Machine-learning estimates, not calculations

Compound  Symmetry  Case  Theory  Binding energy (positive = bound) for B$_\text{Ge}$′ + N$_\text{i}^{•}$ ⇌ (B$_\text{Ge}$-N$_\text{i}$)$^{×}$ [eV]
diamond-cubic Ge  Fd-3m  B on Ge's site next to interstitial N  estimated hybrid DFT (HSE06)  1.07